Machine-learning estimates, not calculations

4H-carborundum, B substitutional on C complexed with a F substitutional on C (B_C–F_C) / estimated HSE06 (remark: shallow levels aren't counted) / transition level (0/2+) below Ec: 1.73 eV
GaN (gallium mononitride), Cl substitutional on N complexed with Cr at an interstitial site (Cl_N–Cr_i) / estimated HSE06 (remark: shallow levels aren't counted) / triple donor level (2+/3+) above Ev: 1.44 eV